# Predictions of a model fitted to DFT for possibly hypothetical materials

Compound, Space group, Functional, Result
orthorhombic Al6 Mg5 O14, Pmma, ML-r²SCAN, high-frequency dielectric constant 2.93
triclinic C₁₂H₁₄O₃, P1̄, ML-r²SCAN, high-frequency dielectric constant 2.75
monoclinic S4 Se5 Sn1 Sr7, P2₁/c, ML-r²SCAN, electronic contribution to the dielectric constant from r2SCAN 4.93
monoclinic As8 Ge1 Si1 Sn4, P2₁, "ML-HSE06, on the structure from r²SCAN+rVV10", HSE06 electronic dielectric constant 13.1
orthorhombic Ga3 N4 Sc1, Amm2, ML-r²SCAN, high-frequency dielectric constant 5.90
trigonal O12 Sr2 Ta1 V1 W2, P3̄1c, ML-r²SCAN and HSE06, high-frequency dielectric constant 3.78
Ba3CaGe12O16, Imm2, ML-HSE06, high-frequency dielectric constant 4.41
trigonal Fe2 K14 O9, P3̄, ML-HSE06, high-frequency dielectric constant 2.79